crystal	symmetry	case	theory	remark	result
Cu2InAlS4	I-42m	Cl on S's site	ML-DFT-HSE06	further charges may be stable	(+/0) charge transition level above the VBM 1.6 eV
Hf8Ti13Nb6N27	Fm-3m	neutral N vacancy, N-rich	ML-DFT-r2SCAN	-	formation enthalpy 0.3 eV
Ca5Bi3	P1	-	ML-DFT-r2SCAN	without LO-TO splitting	highest-frequency Γ mode without LO–TO splitting 213 1/cm
Au1 Sc1 Ti1	No. 216	(110) slab	ML-DFT-r2SCAN	-	E_vac − EF 3.7 eV
Fe1 O9 Rb2 Si3	No. 2	neutral vacancy on the O sublattice, O-rich limit	ML-r2SCAN+U	-	formation enthalpy 0.9 eV
CdV2O4	Cm	-	ML-r2SCAN+U and HSE06	-	εs 15
Al0.25Ga0.75N/In0.0625Al0.8125Ga0.125N on Al0.1875Ga0.8125N(0001)	-	-	ML-HSE06 with spin–orbit coupling	this method failed a lab check	conduction band offset (second layer relative to the first layer) 0.5 eV
Ra3ZnSb2O9	P63/mmc	-	ML-DFT-r2SCAN	-	αV/3 at room temperature 13 ×10⁻⁶ K⁻¹